Estimates, from a fitted model

For each compound: ML-estimated atomic volume [Å³ per atom]; ML-estimated thermal conductivity [W m⁻¹ K⁻¹]
bromine monofluoride 21.9 1.32
ZrH5Os5Br3 (No. 2) 15.41 5.6
KLi3MgSbAs 23.6 2.11
sodium hexafluorohafnate 13.29 2.57
KMg2AuO3F2 (C2) 13.81 2.70
Y2ScIO4 16.79 3.64
Rb2AgBi 38.7 0.76
Yb3Sm3Si2Pb2O15 13.82 2.29